{"formula": "Sr2Ag4As4Pd9Rh", "sg": "Amm2", "xc": "ML-r²SCAN", "imaginary dielectric function ε_2(633 nm)": 16}
{"formula": "monoclinic Ni₅₁Co₁₇Al₄Y₄", "sg": "P2, no. 3", "xc": "ML-r²SCAN", "imaginary dielectric function ε_2(633 nm)": 23}